Approximate values from a learned model for real and hypothetical materials (not calculations):

We ran ML-HSE06 hybrid DFT on the point defect Al_Si in Ag2ZnSiSe4 [Pmn2_1, orthorhombic] (remark: further charges may be stable) and found that its transition level above valence band (0/-1) is 0.08 eV.
We ran ML-HSE06 hybrid DFT on P on Al's site in Sc2AlGa3P2N4 [R-3] (remark: further charges may be stable) and found that its transition level above valence band (0/-1) is 1.52 eV.
We ran ML-r2SCAN with HSE06 band edges on the point defect Li_Mg in Mg3BePdN2O10 [P3m1, trigonal] (remark: further charges may be stable) and found that its transition level above valence band (0/-1) is 1.36 eV.
We ran ML-DD-RSH-CAM on the point defect Br_S in Zn4(Se2S6)3 [C2, monoclinic] (remark: further charges may be stable) and found that its transition level above valence band (0/-1) is 1.70 eV.
We ran ML-r2SCAN+rVV10 with HSE06 band edges on U vacancy in RbBa2USe5 [Immm] (remark: further charges may be stable) and found that its transition level above valence band (0/-1) is 0.84 eV.
We ran ML-r2SCAN with HSE06 band edges on Bi on Te's site in BaGeTeO6 [P-6c2] (remark: further charges may be stable) and found that its transition level above valence band (0/-1) is 1.90 eV.
We ran ML-HSE06 hybrid DFT on O vacancy in Cu3GaAl2O6 [P-3m1] (remark: further charges may be stable) and found that its transition level above valence band (0/-1) is 2.76 eV.
We ran ML-r2SCAN with HSE06 band edges on the point defect O_P in MgSiAsP [Cc, monoclinic] (remark: further charges may be stable) and found that its transition level above valence band (0/-1) is 1.29 eV.
We ran ML-HSE06 hybrid DFT on the point defect C_Sb in indium aluminum bismuth antimonide InAl4BiSb4 [P3m1, trigonal] (remark: further charges may be stable) and found that its transition level above valence band (0/-1) is 0.07 eV.
We ran ML-r2SCAN+rVV10 with HSE06 band edges on the point defect V_Ba in barium zinc selenide BaZn2Se3 [Cmc2_1, orthorhombic] (remark: further charges may be stable) and found that its transition level above valence band (0/-1) is 0.44 eV.
When K vacancy in K2HfSi2O7 [P-1] is calculated with ML-r2SCAN with HSE06 band edges (remark: further charges may be stable), the transition level above valence band (0/-1) is 1.40 eV.
When the point defect Fe_Mo in zinc molybdenum oxide Zn2Mo3O8 [P6_3mc, hexagonal] is calculated with ML-r2SCAN with HSE06 band edges (remark: further charges may be stable), the transition level above valence band (0/-1) is 1.67 eV.
When the point defect F_i in potassium silver fluoride K2AgF5 [C2/c, monoclinic] is calculated with ML-r2SCAN with HSE06 band edges (remark: further charges may be stable), the transition level above valence band (0/-1) is 1.63 eV.
We ran ML-r2SCAN+rVV10 with HSE06 band edges on the point defect Ga_Sb in GaSb (gallium antimonide) [P6_3mc, hexagonal] (remark: further charges may be stable) and found that its transition level above valence band (0/-1) is 0.05 eV.
We ran ML-HSE06 hybrid DFT on F on Se's site in BaYCuSe3 [Cmcm] (remark: further charges may be stable) and found that its transition level above valence band (0/-1) is 1.97 eV.
We ran ML-DD-RSH-CAM on the point defect V_Cu in copper zinc indium sulfide CuZn2InS4 [I-42m, tetragonal] (remark: further charges may be stable) and found that its transition level above valence band (0/-1) is 0.53 eV.
When the point defect Mg_Al in Al2Ge2O7 [C2/c, monoclinic] is calculated with ML-r2SCAN with HSE06 band edges (remark: further charges may be stable), the transition level above valence band (0/-1) is 1.79 eV.
When the point defect Ge_N in BeGeN2 [Pna2_1, orthorhombic] is calculated with ML-HSE06 hybrid DFT (remark: further charges may be stable), the transition level above valence band (0/-1) is 3.06 eV.
We ran ML-HSE06 hybrid DFT on the point defect Cd_Sn in cadmium cobalt tin oxide CdCoSnO4 [Imma, orthorhombic] (remark: further charges may be stable) and found that its transition level above valence band (0/-1) is 0.42 eV.
When the point defect Ho_Mo in YMo2SbS9 [C2/c, monoclinic] is calculated with ML-HSE06 hybrid DFT (remark: further charges may be stable; 4f levels left out), the transition level above valence band (0/-1) is 0.86 eV.
We ran ML-r2SCAN with HSE06 band edges on the point defect Ti_Y in SrY2Si2O7F2 [P-1, triclinic] (remark: further charges may be stable) and found that its transition level above valence band (0/-1) is 5.60 eV.
When the point defect Fe_Mg in SrLaMgTaO6 [Pc, monoclinic] is calculated with ML-HSE06 hybrid DFT (remark: further charges may be stable), the transition level above valence band (0/-1) is 4.93 eV.
When the point defect Li_Si in RbLi3SiO4 [I4_1/a, tetragonal] is calculated with ML-HSE06 hybrid DFT (remark: further charges may be stable), the transition level above valence band (0/-1) is 2.07 eV.
When the point defect P_S in Cu2GeS3 (copper germanium sulfide) [Cc, monoclinic] is calculated with ML-HSE06 hybrid DFT (remark: further charges may be stable), the transition level above valence band (0/-1) is 0.13 eV.
We ran ML-r2SCAN with HSE06 band edges on the point defect Br_i in barium strontium bromide BaSr3Br8 [P1, triclinic] (remark: further charges may be stable) and found that its transition level above valence band (0/-1) is 1.81 eV.
When the point defect V_O in La2TaO4Cl3 [Pmmn, orthorhombic] is calculated with ML-DD-RSH-CAM (remark: further charges may be stable), the transition level above valence band (0/-1) is 5.88 eV.
We ran ML-HSE06 hybrid DFT on the point defect V_Si in BeGa2SiAs4 [I-42m, tetragonal] (remark: further charges may be stable) and found that its transition level above valence band (0/-1) is 0.97 eV.
We ran ML-r2SCAN+rVV10 with HSE06 band edges on the point defect N_Te in Bi2Te3 (bismuth telluride) [R-3m, rhombohedral] (remark: further charges may be stable) and found that its transition level above valence band (0/-1) is 0.00 eV.
We ran ML-DD-RSH-CAM on Fe on Be's site in BeCN2 [I-42d] (remark: further charges may be stable) and found that its transition level above valence band (0/-1) is 5.39 eV.
We ran ML-r2SCAN with HSE06 band edges on the point defect S_Tb in silver gallium terbium sulfide Ag2GaTbS4 [I-4, tetragonal] (remark: further charges may be stable; 4f levels left out) and found that its transition level above valence band (0/-1) is 0.82 eV.
When Sr on Se's site in RhSbSe [P213] is calculated with ML-r2SCAN with HSE06 band edges (remark: further charges may be stable), the transition level above valence band (0/-1) is 0.46 eV.
We ran ML-r2SCAN with HSE06 band edges on the point defect N_O in calcium platinum oxide Ca2Pt3O8 [R-3m, rhombohedral] (remark: further charges may be stable) and found that its transition level above valence band (0/-1) is 1.68 eV.